Rough figures, taken from calculations and perturbed at random

With approximate DFT-HSE06, we obtain for the O-Si pair (O_N–Si_B) in h-boron nitride (P63/mmc, no. 194) a pairing energy (isolated defects minus complex) for O_N^{1+} + Si_B^{1-} -> (O_N-Si_B)^{0} of 2.05 eV.

Calculations on the B-C pair (B_Ge–C_Ge) in Ge (germanium) with approximate DFT-HSE06 yield a pairing energy (isolated defects minus complex) for Fermi energy at the valence band edge of -0.21 eV.

With approximate DFT-HSE06, we obtain for Li on Ga's site next to Zn on Ga's site in beta-Ga2O3 (C2/m) a pairing energy (isolated defects minus complex) for neutral pair from neutral constituents of 0.94 eV.

Calculations on a vacancy of As next to a vacancy of Ga in CuAu-I ordered InGaAs2 (P-4m2) (an ordered alloy) with approximate DFT-HSE06 (remark: v_Ga can rearrange into a lower defect) yield a pairing energy (isolated defects minus complex) for neutral pair from neutral constituents of 2.49 eV.

With approximate DFT-HSE06, we obtain for the Sr-Ti pair (Sr_Hf–Ti_Hf) in ferroelectric orthorhombic hafnia (remark: the host may rearrange around Sr_Hf–Ti_Hf(0)) a pairing energy (isolated defects minus complex) for neutral pair from neutral constituents of 0.56 eV.

With approximate DFT-HSE06, we obtain for the Hf-Mg pair (Hf_Al–Mg_Al) in AlN (aluminum nitride) a pairing energy (isolated defects minus complex) for Hf_Al^{1+} + Mg_Al^{1-} -> (Hf_Al-Mg_Al)^{0} of 0.51 eV.

Calculations on the Ge-Ge pair (Ge_Zr–Ge_Zr) in monoclinic zirconium dioxide (P21/c, no. 14) with approximate DFT-HSE06 yield a pairing energy (isolated defects minus complex) for Ge_Zr^{0} + Ge_Zr^{1+} -> (Ge_Zr-Ge_Zr)^{1+} of 0.39 eV.

With approximate DFT-HSE06, we obtain for the B-B pair (B_C–B_C) in 4H-silicon carbide (P63mc, no. 186) a pairing energy (isolated defects minus complex) for B_C^{0} + B_C^{0} -> (B_C-B_C)^{0} of 0.78 eV.

With approximate DFT-HSE06, we obtain for the Mg-H pair (Mg_Al–H_i) in theta-aluminum oxide (C2/m, no. 12) a pairing energy (isolated defects minus complex) for Mg_Al^{1-} + H_i^{1+} -> (Mg_Al-H_i)^{0} of 0.9 eV.

Calculations on the Ga-Ga pair (Ga_As–Ga_As) in GaAs (gallium(III) arsenide) with approximate DFT-HSE06 yield a pairing energy (isolated defects minus complex) for neutral pair from neutral constituents of 0.57 eV.

Calculations on the Sc-W pair (Sc_Hf–W_Hf) in ordered Hf0.5Zr0.5O2 (Pc, no. 7) (alloy with ordered site occupancy) with approximate DFT-HSE06 yield a pairing energy (isolated defects minus complex) for Sc_Hf^{1-} + W_Hf^{1-} -> (Sc_Hf-W_Hf)^{2-} of -0.15 eV.

Calculations on the Sc-vacancy pair (Sc_Ga–V_N) in GaN (gallium(III) nitride) with approximate DFT-HSE06 yield a pairing energy (isolated defects minus complex) for Sc_Ga^{0} + V_N^{3+} -> (Sc_Ga-V_N)^{3+} of 0.19 eV.

Calculations on the N-N pair (N_O–N_O) in rutile stannic oxide (P42/mnm, no. 136) with approximate DFT-HSE06 yield a pairing energy (isolated defects minus complex) for neutral pair from neutral constituents of 0.06 eV.

Calculations on the Mo-Zn pair (Mo_In–Zn_In) in bixbyite indium(III) oxide with approximate DFT-HSE06 yield a pairing energy (isolated defects minus complex) for Mo_In^{3+} + Zn_In^{1-} -> (Mo_In-Zn_In)^{2+} of 1.34 eV.

With approximate DFT-HSE06, we obtain for the Au-Ga pair (Au_Si–Ga_Si) in Si (silicon) a pairing energy (isolated defects minus complex) for Au_Si^{1-} + Ga_Si^{1-} -> (Au_Si-Ga_Si)^{2-} of 0.3 eV.

Calculations on Cl on S's site next to Re on Mo's site in 2H-MoS2 (P63/mmc) with approximate DFT-HSE06 (remark: the donor level of Re_Mo is probably too deep) yield a pairing energy (isolated defects minus complex) for neutral pair from neutral constituents of 0.58 eV.

Calculations on the Zr-O pair (Zr_La–O_i) in A-type lanthana with approximate DFT-HSE06 yield a pairing energy (isolated defects minus complex) for Zr_La^{1+} + O_i^{1+} -> (Zr_La-O_i)^{2+} of 0.01 eV.

Calculations on the F-vacancy pair (F_O–V_O) in cubic scandia with approximate DFT-HSE06 yield a pairing energy (isolated defects minus complex) for F_O^{1+} + V_O^{2+} -> (F_O-V_O)^{3+} of -0.31 eV.

Calculations on the Se-Zn pair (Se_P–Zn_In) in InP (indium(III) phosphide) with approximate DFT-HSE06 yield a pairing energy (isolated defects minus complex) for Fermi energy at mid-gap of 0.42 eV.

With approximate DFT-HSE06, we obtain for Si on B's site next to interstitial H in cubic BAs (F-43m) a pairing energy (isolated defects minus complex) for Si_B^{1+} + H_i^{1-} -> (Si_B-H_i)^{0} of 1.06 eV.